ML estimates for materials that may not exist (not simulated directly)

With ML-r²SCAN+rVV10 with HSE06 band edges, we obtain for thorium dioxide (110) with a thallium(0001) overlayer an n-type barrier height of 2.95 eV. Calculations on sodium tantalate (001) with a lead(001) overlayer with ML-r²SCAN+rVV10 with HSE06 band edges yield an n-type barrier height of 0.14 eV. With ML-r²SCAN+rVV10 with HSE06 band edges, we obtain for lanthanum phosphate (001) with a tin(100) overlayer an n-type barrier height of 3.18 eV. Calculations on tungsten trioxide (−101) with a cerium(111) overlayer with ML-r²SCAN+rVV10 with HSE06 band edges yield an n-type barrier height of -0.05 eV. Calculations on Co(0001) on SnO2(100) (rutile structure) with ML-r²SCAN+rVV10 with HSE06 band edges yield an n-type barrier height of -0.24 eV. Calculations on Sn-terminated calcium stannate (010) with a calcium(111) overlayer with ML-r²SCAN+rVV10 with HSE06 band edges yield an n-type barrier height of 0.27 eV. With ML-r²SCAN+rVV10 with HSE06 band edges, we obtain for aluminum nitride (11−20) with an iridium(001) overlayer an n-type barrier height of 3.33 eV. Calculations on zinc oxide (10−10) with a magnesium(0001) overlayer with ML-r²SCAN+rVV10 with HSE06 band edges yield an n-type barrier height of -0.36 eV. Calculations on magnesium tungstate (010) with a cerium(111) overlayer with ML-r²SCAN+rVV10 with HSE06 band edges yield an n-type barrier height of 0.49 eV. With ML-r²SCAN+rVV10 with HSE06 band edges, we obtain for Si-terminated lanthanum oxyorthosilicate (010) with an iridium(001) overlayer an n-type barrier height of 2.91 eV. Calculations on hafnium silicate (101) with a titanium nitride (001) overlayer with ML-r²SCAN+rVV10 with HSE06 band edges yield an n-type barrier height of 2.81 eV. With ML-r²SCAN+rVV10 with HSE06 band edges, we obtain for Pd(111) on Nb2O5(100) (B-type pentoxide structure) an n-type barrier height of 0.64 eV.